ML-DFT (r2SCAN) predicts that a (102)-oriented surface of La3RhMn (space group Pmmm, #47) has a work function φ of 2.75 eV.

ML-DFT (r2SCAN) gives a (01-18)-oriented surface of Ca2Cu17 (space group R-3m, #166) a work function φ of 3.88 eV.

ML-DFT (r2SCAN) gives the (111) surface of PbIn31N32 (space group Pm-3m) a work function φ of 5.03 eV.

ML-DFT (r2SCAN) predicts that a (110)-oriented surface of MgZn2Al2 (space group I4/mmm, #139) has a work function φ of 4.20 eV.

ML-DFT (r2SCAN) gives a (001)-oriented surface of Zn6Al (space group P4/nbm, #125) a work function φ of 4.24 eV.

ML-DFT (r2SCAN) predicts that a (100)-oriented surface of In2Pd3Sn (space group C2/m, #12) has a work function φ of 4.41 eV.

ML-DFT (PBEsol) gives the (110) surface of Ni6Ga5 (space group C2/m) a work function φ of 4.66 eV.

ML-DFT (r2SCAN) predicts that a (010)-oriented surface of Ni3Ga2Ge (space group Pmma, #51) has a work function φ of 4.71 eV.